Surrogate-model predictions

* Ga(111) grown on Ag(100): surrogate r2SCAN+rVV10 interface separation energy 1.89 J m⁻²
* BaWO4(001)/Co(0001) interface: surrogate r2SCAN+rVV10 (remark: this method failed a lab check: a work of adhesion's change between two substrates) work of interfacial separation per unit area 0.76 J m⁻²
* LaTe(100) grown on Mg(10-10): surrogate r2SCAN+rVV10 interface separation energy 0.84 J m⁻²
* hexagonal La(0001) grown on TaGe2(0001): surrogate r2SCAN+rVV10 interface separation energy 2.81 J m⁻²
* CuGaSe2(101) grown on TlI(010): surrogate r2SCAN+rVV10 interface separation energy 0.35 J m⁻²
* Ta2B(101) grown on Hf2Si(001): surrogate r2SCAN+rVV10 interface separation energy 4.26 J m⁻²
* CuBS2(101) grown on Bi12GeO20(100): surrogate r2SCAN+rVV10 interface separation energy 0.78 J m⁻²
* Bi4Se3(0001) grown on hexagonal BN(0001): surrogate r2SCAN+rVV10 (remark: this method failed a lab check: work of separation) interface separation energy 0.32 J m⁻²
* Pm-3m HoRh(111) on Pnma TiSi(001): surrogate r2SCAN+rVV10 interface separation energy 3.37 J m⁻²
* Ra(100) grown on SnO(001): surrogate r2SCAN+rVV10 (remark: this method failed a lab check: work of separation) interface separation energy 0.5 J m⁻²
* P63/mmc Zr2InN(0001) on Fd-3m YIr2(100): surrogate r2SCAN+rVV10 interface separation energy 4.23 J m⁻²
* Pm-3m SrTiO3(110) on Pnma CaTiO3(001): surrogate r2SCAN+rVV10 interface separation energy 2.75 J m⁻²
* Ti3Al(10-10) grown on tetragonal GeO2(100): surrogate r2SCAN+rVV10 (remark: this method failed a lab check: work of separation) interface separation energy 5.41 J m⁻²
* Pm-3m TaIr3(100) on Fm-3m TaN(100): surrogate r2SCAN+rVV10 interface separation energy 4.34 J m⁻²
* hexagonal La(0001) grown on Ga(001): surrogate r2SCAN+rVV10 interface separation energy 2.5 J m⁻²
* hexagonal NbN(10-10) grown on TbMg(100): surrogate r2SCAN+rVV10 interface separation energy 3.2 J m⁻²